Properties predicted by machine learning for possibly hypothetical materials.

ML-r2SCAN shifted to the HSE06 gap gives GeIr (P213) a direct contribution to the absorption coefficient at 589 nm of 36.4 per μm. ML-DFT (r2SCAN) gives Ba2Y2O5 (Ima2) a highest longitudinal piezoelectric charge constant d of 5.3 pC/N. ML-hybrid DFT (HSE06) predicts that Bi6CaO15P2 (C2) has a predicted direct band gap with SOC of 3.83 eV. ML-DFT (r2SCAN) predicts that As3Ca2GeIr4 (P-4m2) has an interband part of Im ε(ω) at a photon energy of 1.5 eV of 23.9.